Surrogate-model predictions

compound  symmetry  case  functional  remark  result
ordered Hf0.5Zr0.5O2  #7  Ga dopant on a Zr site paired with a Ta dopant on a Hf site, ordered alloy  estimated hybrid DFT (HSE06)  -  E_bind for Ga_{Zr}¹⁻ + Ta_{Hf}⁰ -> (Ga_{Zr}–Ta_{Hf})¹⁻ (> 0 is attractive) 0.12 eV
wurtzite AlN  P63mc  Ge on Al's site next to Nb on Al's site  ML-predicted hybrid DFT (HSE06)  shallow levels aren't counted  transition level ε(2+/3+) measured from the VBM 2.41 eV
HfSiO4  I41/amd  Fe on Hf's site next to Mg on Si's site  ML-estimated hybrid DFT (HSE06)  -  E_bind for neutral defects (> 0 is attractive) 1.11 eV
rhombohedral LaAlO3  -  In dopant on a La site paired with a Sn dopant on a La site  estimated hybrid DFT (HSE06)  -  E_bind for In_{La}⁰ + Sn_{La}¹⁺ -> (In_{La}–Sn_{La})¹⁺ (> 0 is attractive) 0.15 eV